Estimates for ideal, clean interfaces

formula	functional	remark	work of separation W_sep [J m⁻²]
Bi4Se3(0001)/Sn2S3(001) junction	ML-estimated r²SCAN+rVV10	this method failed a lab check: work of separation	0.29